amorphous Sb–Se (14 at.% Sb and 86 at.% Se); ML-r2SCAN+D3 (remark: a learned potential made the glass); E_form: 0.03 eV atom⁻¹
amorphous AlTaTiSiOx (Al:Ta:Ti:Si = 35:26:20:19); ML-DFT-r2SCAN (remark: a learned potential made the glass); E_form: -3.00 eV atom⁻¹
amorphous La66As34 oxynitride with 30% N; ML-DFT-r2SCAN (remark: a learned potential made the glass); E_form: -2.49 eV atom⁻¹
amorphous Ge–Sb–Te (22 at.% Ge, 11 at.% Sb and 67 at.% Te); ML-r2SCAN+D3 (remark: a learned potential made the glass); E_form: 0.05 eV atom⁻¹
amorphous As–Sb–Se–S (15 at.% As, 9 at.% Sb, 17 at.% Se and 59 at.% S); ML-r2SCAN+D3 (remark: a learned potential made the glass); E_form: -0.01 eV atom⁻¹
amorphous Ga–Ge–Si (55 at.% Ga, 39 at.% Ge and 6 at.% Si); ML-r2SCAN+D3 (remark: a learned potential made the glass); E_form: -0.33 eV atom⁻¹
amorphous Ti-Si-O-N (cation ratio Ti:Si = 62:38, N/(N+O) = 0.3); ML-DFT-r2SCAN (remark: a learned potential made the glass); E_form: -2.31 eV atom⁻¹
amorphous Ga–Ge–Se (9 at.% Ga, 6 at.% Ge and 85 at.% Se); ML-r2SCAN+D3 (remark: a learned potential made the glass); E_form: -0.09 eV atom⁻¹
amorphous silicon tantalum oxide (Ta/(Si+Ta) = 0.08); ML-DFT-r2SCAN (remark: a learned potential made the glass); E_form: -2.92 eV atom⁻¹
amorphous Sb–Se (9 at.% Sb and 91 at.% Se); ML-r2SCAN+D3 (remark: a learned potential made the glass); E_form: 0.06 eV atom⁻¹
amorphous In–Ge–Si–Se (19 at.% In, 35 at.% Ge, 9 at.% Si and 37 at.% Se); ML-r2SCAN+D3 (remark: a learned potential made the glass); E_form: -0.20 eV atom⁻¹
amorphous As43Ge14Te29Se14; ML-r2SCAN+D3 (remark: a learned potential made the glass); E_form: 0.06 eV atom⁻¹
amorphous Si-Ta-Al-Mg-O-N (cation ratio Si:Ta:Al:Mg = 37:32:23:8, N/(N+O) = 0.26); ML-DFT-r2SCAN (remark: a learned potential made the glass); E_form: -2.41 eV atom⁻¹
amorphous SiSrMgLaOx (Si:Sr:Mg:La = 57:20:12:11); ML-DFT-r2SCAN (remark: a learned potential made the glass); E_form: -3.13 eV atom⁻¹
amorphous Ge26S13Se61; ML-r2SCAN+D3 (remark: a learned potential made the glass); E_form: -0.16 eV atom⁻¹
amorphous AlSiScOx (Al:Si:Sc = 63:32:5); ML-DFT-r2SCAN (remark: a learned potential made the glass); E_form: -3.08 eV atom⁻¹
amorphous Si–As–Te–S (5 at.% Si, 60 at.% As, 4 at.% Te and 31 at.% S); ML-r2SCAN+D3 (remark: a learned potential made the glass); E_form: -0.03 eV atom⁻¹
amorphous Si-Al-Ta-O-N (cation ratio Si:Al:Ta = 55:24:21, N/(N+O) = 0.23); ML-DFT-r2SCAN (remark: a learned potential made the glass); E_form: -2.45 eV atom⁻¹
amorphous As–Se (64 at.% As and 36 at.% Se); ML-r2SCAN+D3 (remark: a learned potential made the glass); E_form: 0.05 eV atom⁻¹
amorphous TaSiSrOx (Ta:Si:Sr = 49:35:16); ML-DFT-r2SCAN (remark: a learned potential made the glass); E_form: -3.03 eV atom⁻¹
amorphous Ge–As–Sb–S (29 at.% Ge, 6 at.% As, 13 at.% Sb and 52 at.% S); ML-r2SCAN+D3 (remark: a learned potential made the glass); E_form: -0.17 eV atom⁻¹
amorphous Si62Al31Y7 oxynitride with 29% N; ML-DFT-r2SCAN (remark: a learned potential made the glass); E_form: -2.42 eV atom⁻¹
amorphous silicon scandium oxide (Sc/(Si+Sc) = 0.12); ML-DFT-r2SCAN (remark: a learned potential made the glass); E_form: -2.99 eV atom⁻¹
amorphous As73Al20Ta7 oxide; ML-DFT-r2SCAN (remark: a learned potential made the glass); E_form: -2.20 eV atom⁻¹